Values estimated by a neural network for real and hypothetical materials (not calculations):

Ga0.625In0.375As/Ga0.875Al0.125Sb heterojunction on a (001) GaSb substrate | ML-HSE06+SOC (remark: this method failed a lab check) | valence band offset of In0.375Ga0.625As with respect to Al0.125Ga0.875Sb -0.29 eV
YSc(BO3)2 [P-1, no. 2] | ML-r²SCAN | ε_s 12.0
Ge–Si–As–Te–S glass (25 at.% Ge, 14 at.% Si, 15 at.% As, 37 at.% Te and 9 at.% S) | an ML model of a learned potential | ρ 4.53 g/cm³
NaSrP [F-43m, no. 216] | ML-HSE | ε_∞ 5.47
Rh3S2 (011) surface [Cmcm, no. 63] | ML-r²SCAN | r²SCAN ΔE_ads(H) -0.39 eV
NbFe6Rh6 [P6/mmm], neutral Nb vacancy, Nb-rich | ML-r²SCAN | ΔE_f 2.78 eV
Fm-3m NbN(100) on Pm-3m CsPbF3(110) | ML-r²SCAN+rVV10 with HSE06 band edges (remark: this method failed a lab check) | barrier height Φ_Bn 0.42 eV
LaCoGeN [P4/nmm], neutral N vacancy, N-rich | ML-r²SCAN | ΔE_f 2.16 eV
Zn2MoSiN4 [R3m], (0001) surface | an ML model of the study of adsorption in HSE06 (starting from r²SCAN's structures) | adsorption energy E_ads of CO calculated with the HSE06 hybrid functional -0.88 eV
YF3 [P63/m], O on F's site | ML-DD-RSH-CAM (remark: further charges may be stable) | charge-state transition level (+/0) referenced to the VBM 4.08 eV
Nb3Pt on a Ge(111) substrate | ML-r²SCAN with HSE06 band edges (remark: this method failed a lab check) | barrier height Φ_Bn 0.52 eV
Mg0.46Al0.28Si0.26Ox glass | ML-r²SCAN (remark: a learned potential made the glass) | predicted electronic band gap taking tail states into account 4.04 eV
Cu [Fm-3m], dilute Ba solute | ML-r²SCAN | dissolution energy from the elemental solute 4.31 eV
Mg2NbN3 [P43, no. 78], hafnium replacing niobium (Hf_{Nb}) | an ML model of the study of a defect (r²SCAN, against HSE06's band edges) (remark: further charges may be stable) | defect formation enthalpy at mid-gap E_F under the growth conditions most favourable to the defect 0.22 eV
MnPdGa [P63/mmc, no. 194] | ML-r²SCAN | bulk modulus B_0 130 GPa
P63/mmc BN(0001) on an Im-3 IrP3(110) substrate, lattice match 2 | ML-r²SCAN+rVV10 with HSE06 band edges | valence band offset of BN with respect to IrP3 -2.91 eV
BaO (baria) [P63/mmc, no. 194], hydrogen at an interstitial site (H_{i}) | an ML model of the study of a defect (r²SCAN, against HSE06's band edges) (remark: further charges may be stable) | defect formation enthalpy at mid-gap E_F under the growth conditions most favourable to the defect 0.68 eV
amorphous Si48Ca39Mg13 oxynitride with 47% N | ML-r²SCAN+rVV10 (remark: a learned potential made the glass) | formation energy per atom -2.26 eV atom⁻¹
amorphous La63Ti23Si14 oxide | ML-r²SCAN+rVV10 (remark: a learned potential made the glass) | formation energy per atom -3.60 eV atom⁻¹
Rb2Li5B7O14 [C2, no. 5], T/K = 300 | ML-r²SCAN | lattice thermal conductivity κ_l in the absence of isotopic disorder 1.39 W/(m·K)
BaPrGaSi2Ag [P213, no. 198] | ML-r²SCAN | electrical resistivity at 300 K 91 micro-ohm cm
AuCu3 on a ZnTe(001) substrate | ML-r²SCAN | interface energy 0.96 J/m^2
GeTaOx glass (Ge:Ta = 85:15) | ML-r²SCAN (remark: a learned potential made the glass) | predicted electronic band gap taking tail states into account 3.88 eV
Re3B on ZnO(000-1) | ML-r²SCAN | interface energy 1.89 J/m^2
GaCr3N2 [Cmcm], neutral N vacancy, N-rich | ML-r²SCAN | ΔE_f 1.82 eV
Ta2B on AlN(10-10) | ML-r²SCAN | interface energy 2.85 J/m^2
Sn0.0625Si0.9375/Ge0.65625Si0.34375 heterojunction on a (110) Si substrate | ML-HSE06+SOC (remark: this method failed a lab check) | conduction band offset of Si0.34375Ge0.65625 with respect to Si0.9375Sn0.0625 0.20 eV
La2TeS2 [I-42d] | ML-HSE | predicted energy gap 2.14 eV
Y4MgZnCl8F8 (001) surface [P-1, no. 2] | ML-r²SCAN | ionization energy 8.28 eV
I4/mmm TaNi2(110)/P4/nmm PrOCl(001) junction | ML-r²SCAN+rVV10 (remark: this method failed a lab check) | separation work 0.68 J/m^2
WO(AsO4) [Pna21, no. 33], (110) surface, from the bulk band edges | ML-r²SCAN+U | ionization energy 7.81 eV
Pm-3m Fe4N(110) deposited on F-43m GaP(110) | ML-r²SCAN+rVV10 with HSE06 band edges (remark: this method failed a lab check) | barrier height Φ_Bn 1.34 eV